- Ba6Ag3Sn3GeAu (C2, no. 5): ML-DFT-r2SCAN plasma frequency ωp 1.1 eV
- Al2Te5 (C2/m, no. 12), selenium at the tellurium position (Se(Te)), at the allowed chemical potentials that minimize its formation energy: ML-r2SCAN+rVV10 with HSE06 band edges (remark: further charges may be stable) defect formation energy E^f for a mid-gap Fermi level 0.1 eV
- Ni3PdGe4 (R3, no. 146): ML-DFT-r2SCAN room-temperature resistivity 28 micro-ohm cm
- Sr3Ga2Ge3O12 (Ia-3d, no. 230), zirconium at the gallium position (Zr(Ga)): ML-DFT-HSE06 (remark: further charges may be stable) (1+/0) level relative to the valence band maximum 4.6 eV
- Hf(10-10)/single-layer WS2: ML-r2SCAN+rVV10 with HSE06 band edges (remark: this method failed a lab check) n-type SBH 0.8 eV
- TlCr4Co2Ir3O2 (P-6, no. 174): ML-DFT-r2SCAN estimated E_gap 0.0 eV
- non-crystalline HfSiOx (Hf:Si = 57:43): ML-r2SCAN+rVV10 (remark: a learned potential made the glass) dens. 6.2 g/cc
- C6H6Li2O6 (C2/m, no. 12), aluminum at the carbon position (Al(C)): ML-DFT-HSE06 (remark: further charges may be stable) (0/1-) level relative to the valence band maximum 2.3 eV
- Ba16Na7SrIr8O48 (P63/mmc, no. 194): ML-DFT-HSE06 estimated E_gap 0.2 eV
- H in Mo at 500 K: ML-DFT-r2SCAN grain-boundary segregation free energy ΔG_seg -0.9 eV
- RbTlBr4 (P21/c, no. 14): ML-G0W0 with spin-orbit coupling estimated E_gap 3.8 eV
- Si(001) covered by PdSn4, with La segregation: ML-r2SCAN with HSE06 band edges (remark: this method failed a lab check) n-type SBH 0.4 eV
- Sr2Ag4Te3Se (P-1, no. 2): ML-DFT-r2SCAN effective mass of electrons 0.20 m_0
- GaAl2P3 (Cc, no. 9), aluminum self-interstitial (Al(i)): ML-r2SCAN+rVV10 with HSE06 band edges (remark: further charges may be stable) (1+/0) level relative to the valence band maximum 2.2 eV
- Ba2SnO4 (Pbam, no. 55), (010) slab: ML-DFT-r2SCAN IP 3.6 eV
- non-crystalline Sr-Si-O-N (cation ratio Sr:Si = 64:36, N/(N+O) = 0.11): ML-DFT-r2SCAN (remark: a learned potential made the glass) formation energy per atom (ΔEf) -2.9 eV per atom